| crystal | symmetry | theory | max. shear d coefficient [pC/N] |
|---|---|---|---|
| TlPSe₂S₂ | C2, No. 5 | ML-r2SCAN+rVV10 and r2SCAN | 58 |
| SrZnGe<sub>2</sub>P<sub>4</sub> | I-4 | ML-DFT (r2SCAN) | 31.0 |
| Sn<sub>4</sub>SiS<sub>6</sub> | Cc | ML-r2SCAN+rVV10 and r2SCAN | 61 |
| TlBiAs<sub>2</sub>O<sub>6</sub> | P2<sub>1</sub> | ML-DFT (r2SCAN) | 38 |
| Sc2Tl3Sb3As2S9 | P213 | ML-DFT (r2SCAN) | 17.7 |
| Zn<sub>2</sub>InFe<sub>20</sub>RhO<sub>32</sub> | P1 | ML-r2SCAN+U and HSE06 | 2.20 |
| ZnIn2SnSe6 | R3 | ML-DFT (r2SCAN) | 14.8 |
| CrAl<sub>4</sub>S<sub>7</sub> | Pmn2<sub>1</sub> | ML-DFT (r2SCAN) | 9.0 |
| VTeI | R3m | ML-r2SCAN+rVV10 and HSE06 | 7.7 |
| MgCdTeSe | R3m | ML-DFT (r2SCAN) | 7.4 |
| RbAl<sub>2</sub>TaS<sub>4</sub> | Ama2 | ML-r2SCAN+rVV10 and r2SCAN | 7.3 |
| K<sub>6</sub>MgZnGe<sub>2</sub>P<sub>13</sub> | I-4 | ML-DFT (r2SCAN) | 10.5 |
| Ba<sub>4</sub>La<sub>2</sub>ZrTa<sub>3</sub>N<sub>11</sub> | Pmn2<sub>1</sub> | ML-DFT (r2SCAN) | 25.8 |
| InO(OH) | R3m | ML-r2SCAN+U+rVV10 and HSE06 | 15.0 |
| Cs<sub>2</sub>Ag<sub>2</sub>SnTe<sub>4</sub> | C222 | ML-r2SCAN+rVV10 and r2SCAN | 6.0 |
| MgGaInTeSe3 | P1 | ML-r2SCAN+rVV10 and r2SCAN | 10.2 |
| C<sub>3</sub>H<sub>3</sub>MnCuO<sub>6</sub> | P1 | ML-r2SCAN+U+rVV10 and HSE06 | 17.2 |
| Mg<sub>8</sub>Sb<sub>4</sub>TeS | I-42d | ML-r2SCAN+rVV10 and r2SCAN | 10.5 |
| CdZn<sub>4</sub>S<sub>5</sub> | P3m1 | ML-r2SCAN+rVV10 and r2SCAN | 6.7 |
| Ba4YBi2TaO12 | R3 | ML-DFT (r2SCAN) | 12.6 |
| In4TiSe2S6 | R3m | ML-DFT (r2SCAN) | 7.3 |
| CsPbVSe<sub>4</sub> | P2<sub>1</sub>2<sub>1</sub>2<sub>1</sub> | ML-r2SCAN+rVV10 and r2SCAN | 16.7 |
| Mn<sub>4</sub>Zn<sub>4</sub>TeS<sub>7</sub> | P2<sub>1</sub> | ML-r2SCAN+rVV10 and r2SCAN | 4.8 |
| K<sub>5</sub>La<sub>4</sub>Si<sub>4</sub>O<sub>16</sub>F | I-4 | ML-DFT (r2SCAN) | 2.95 |
| KAsSe2 | Cc | ML-r2SCAN+rVV10 and r2SCAN | 13.8 |
| CdGaOP | Pca2<sub>1</sub> | ML-DFT (r2SCAN) | 12.4 |
| RbSmGeS4 | P212121 | ML-r2SCAN+rVV10 and r2SCAN | 2.53 |
| Al<sub>3</sub>Bi<sub>5</sub>O<sub>12</sub> | I-43m | ML-r2SCAN and HSE06 | 4.6 |
| ZnIn<sub>2</sub>S<sub>2</sub>Se<sub>2</sub> | C2 | ML-r2SCAN+rVV10 and r2SCAN | 9.9 |
| NbSBr | R3m | ML-r2SCAN+rVV10 and HSE06 | 2.76 |
| Ca<sub>4</sub>Bi<sub>2</sub>S | I-42d | ML-r2SCAN+rVV10 and r2SCAN | 16.9 |
| AuAl7W12O48 | P1 | ML-r2SCAN and PBEsol | 6.4 |